Surrogate-model predictions

{"compound": "R32 Ni3S2(10-11) on P-3m1 Ta2C(0001)", "method": "surrogate r2SCAN+rVV10", "work of separation [J m-2]": 3.7}
{"compound": "copper disulfide (100) [Pa3̄]/cuprous ferrite (011̄2) [R3̄m] stack", "method": "surrogate r2SCAN+rVV10", "remark": "this method failed a lab check: work of separation", "work of separation [J m-2]": 0.72}
{"compound": "Cu3Au(111) on Mo-ended MoB2(0001) (rhombohedral MoB2 structure)", "method": "surrogate r2SCAN+rVV10", "remark": "this method has passed no lab check, and failed one on pairs that react", "work of separation [J m-2]": 3.82}
{"compound": "gadolinium antimonide (100) [Fm3̄m]/NbRu(110) [P4/mmm] stack", "method": "surrogate r2SCAN+rVV10", "work of separation [J m-2]": 2.79}
{"compound": "nickel arsenide (101̄0) [P6₃/mmc]/silver aluminum selenide (101) [I4̄2d] stack", "method": "surrogate r2SCAN+rVV10", "remark": "this method failed a lab check: work of separation", "work of separation [J m-2]": 0.62}
{"compound": "YPt₂(100) [Fd3̄m]/titanium hydride (101) [I4/mmm] stack", "method": "surrogate r2SCAN+rVV10", "work of separation [J m-2]": 2.46}
{"compound": "Co₂MnSi(110) [Fm3̄m]/titanium trisulfide (001) [P2₁/m] stack", "method": "surrogate r2SCAN+rVV10", "remark": "this method failed a lab check: work of separation", "work of separation [J m-2]": 1.49}
{"compound": "rhodium(001) on a rhenium diboride (101̄0) substrate", "method": "surrogate r2SCAN+rVV10", "remark": "this method has passed no lab check, and failed one on pairs that react", "work of separation [J m-2]": 5.61}